- AgNi<sub>2</sub>Ti<sub>3</sub>Ta<sub>9</sub>Ba (P3m1): ML-DFT-r2SCAN (remark: probably metallic, and in good metals electrons carry most of the heat) κ<sub>L</sub>,min 0.614 W m⁻¹ K⁻¹
- ScHo<sub>3</sub>SiGe<sub>3</sub>F<sub>28</sub> (Imma): ML-r²SCAN+U κ<sub>L</sub>,min 1.05 W m⁻¹ K⁻¹
- Mg<sub>6</sub>RhSi<sub>2</sub> (P4/mmm): ML-DFT-r2SCAN (remark: probably metallic, and in good metals electrons carry most of the heat) κ<sub>L</sub>,min 1.10 W m⁻¹ K⁻¹
- ScPtSb (F-43m): ML-DFT-r2SCAN κ<sub>L</sub>,min 0.699 W m⁻¹ K⁻¹
- In<sub>3</sub>RhMgCa (Pmma): ML-DFT-r2SCAN (remark: probably metallic, and in good metals electrons carry most of the heat) κ<sub>L</sub>,min 0.602 W m⁻¹ K⁻¹
- CuFeCr4Te8 (No. 216): ML-DFT-r2SCAN (remark: probably metallic, and in good metals electrons carry most of the heat) κ<sub>L</sub>,min 0.508 W m⁻¹ K⁻¹
- ThY<sub>4</sub>AsPSeO<sub>2</sub> (R-3m): ML-DFT-r2SCAN (remark: probably metallic, and in good metals electrons carry most of the heat) κ<sub>L</sub>,min 0.83 W m⁻¹ K⁻¹
- Co<sub>4</sub>Mg<sub>2</sub>Y (I4/mmm): ML-DFT-r2SCAN (remark: probably metallic, and in good metals electrons carry most of the heat) κ<sub>L</sub>,min 0.95 W m⁻¹ K⁻¹